Machine-learning estimates, not calculations

Formula  Case  Theory  Remark  Transition level above valence band (+1/0) [eV]
m-HfO$_{2}$  vacancy–copper defect pair (Vac$_{\mathrm{O}}$–Cu$_{\mathrm{Hf}}$)  ML-hybrid DFT (HSE06)  shallow levels aren't counted  1.47